Formula & Symmetry & System & Method & Remark & Result \\
\hline
Sr7Ta8Ti2CuGe14Pd7 & No. 119 & - & ML-DFT-r2SCAN & - & plasma frequency 1.87 eV \\
KBa4Mo3O & No. 140 & - & ML-r2SCAN+rVV10 & - & bulk modulus 20.9 GPa \\
amorphous Al2Mg2O5 gate dielectric on InSb & - & - & ML-r2SCAN with hybrid band edges & a learned potential made the glass; this method failed a lab check & electron barrier 3.16 eV \\
LiIn5S8 & F-43m & interstitial S & ML-DFT-HSE06 & further charges may be stable & transition level above valence band (+1/0) 0.77 eV \\
HfNbAs & No. 139 & (001) surface & ML-RPBE & - & adsorption energy of OH by RPBE -1.36 eV \\
Ni (111) in contact with B-ended ZrB2 (0001) & - & - & ML-r2SCAN+rVV10 & this method failed a lab check & work of separation 5.27 J/m² \\
Sn (100) in contact with PbF2 (111) & - & - & ML-r2SCAN+rVV10 with HSE06 band edges & - & electron barrier 2.12 eV \\
CuMn2Ti3(PO4)6 & No. 1 & - & ML-r2SCAN+U & - & mean electron mass 29 electron masses \\
β-Al0.5In0.25Ga1.25O3/β-Al1.25In0.25Ga0.5O3 heterojunction on β-AlGaO3(−201) & - & - & an ML model of a dielectric-dependent hybrid+SOC & this method failed a lab check & electron barrier from the first layer into the second 0.52 eV \\
ScGe2PO8 & No. 71 & (114) surface & ML-DFT-r2SCAN & - & surface energy 0.84 J/m² \\
LaCuCl2 & No. 166 & interstitial copper (Cu_i) diffusion, ion charge: 1, path: the easiest & ML-HSE06 on a learned potential's paths & - & migration barrier 0.55 eV \\
SrIn2Te2Se2 & No. 66 & (011) surface & ML-RPBE & - & adsorption energy of Cl by RPBE -0.11 eV \\
sodium in rhodium at 850 K & - & - & ML-DFT-r2SCAN & - & free energy of segregation to grain boundaries -0.72 eV \\
a-As25Ge12Sb11Te52 & - & - & ML-r2SCAN+rVV10 & a learned potential made the glass & Young's modulus 21.3 GPa \\
SrCaScTaO6 & No. 7 & - & ML-DFT-r2SCAN & without LO-TO splitting & top optical phonon 827 cm⁻¹ \\
Zr3Ir in contact with AlGaN2 (10-10) & - & - & ML-DFT-r2SCAN & - & interface energy -0.54 J/m² \\
Rh39B41 & No. 8 & - & ML-DFT-HSE06 & - & energy of formation -0.37 eV per atom \\
sigma-Nb2Rh & - & (001) surface & ML-DFT-r2SCAN & - & work function 4.07 eV \\
Cu3IrO5 & No. 2 & - & ML-PBEsol+SOC & - & resistivity at 300 K 87 μΩ cm \\
Fe13Si2 & P-1 & - & ML-DFT-r2SCAN & - & plasma frequency 4.16 eV \\
Rb2SCl4 & No. 139 & (001) surface, from the bulk band edges & ML-DFT-HSE06 & - & ionization potential 5.78 eV \\
AgBiO3 & Pn-3 & - & ML-DFT-r2SCAN & - & estimated band gap 0.00 eV \\
CoCrF5 & No. 71 & - & ML-r2SCAN+U & - & estimated band gap 3.21 eV \\
monoclinic Sr2CaWO6 & - & Y_Ca & ML-r2SCAN with HSE06 band edges & further charges may be stable & transition level above valence band (+1/0) 4.06 eV \\
ZnGeAs2 & I-42d & Ge on Zn's site & ML-DFT-HSE06 & further charges may be stable & transition level above valence band (+1/0) 1.00 eV \\
Pb5B4TeO14 & No. 128 & - & ML-DFT-r2SCAN & - & static permittivity 25.0 \\
magnesium dititanate & No. 15 & - & ML-r2SCAN+U & - & energy of formation -3.25 eV per atom \\
amorphous Zr0.7Mg0.3O1.7 gate dielectric on single-layer WS2 & - & - & ML-r2SCAN with hybrid band edges & a learned potential made the glass; this method failed a lab check & electron barrier 2.06 eV \\
LiNbSiO5 & No. 15 & - & ML-DFT-r2SCAN & - & bulk modulus 105 GPa \\
ThSbTe & No. 129 & - & ML-r2SCAN+rVV10 & - & plasma frequency 4.19 eV \\
Mg2UF8 & No. 121 & - & ML-r2SCAN+U & - & estimated band gap 1.91 eV \\
SrGeSe & No. 129 & (103) surface & ML-DFT-r2SCAN & - & work function 3.40 eV \\